ML estimates (not simulated directly)

When amorphous Mg$_{0.68}$La$_{0.32}$O$_{0.544}$N$_{0.411}$ is calculated with ML-r²SCAN+rVV10 (remark: a learned potential made the glass), the density is 4.44 g/cm³.
When amorphous Ta50Pb50 oxide is calculated with ML-r²SCAN+rVV10 (remark: a learned potential made the glass), the density is 8.13 g/cm³.
When amorphous Co$_{60}$La$_{20}$Nb$_{6}$Ta$_{14}$ is calculated with ML-r²SCAN (remark: a learned potential made the glass), the density is 9.15 g/cm³.
When amorphous 70WO$_{3}$-30MgO (mol%) is calculated with ML-r²SCAN+rVV10 (remark: a learned potential made the glass), the density is 5.39 g/cm³.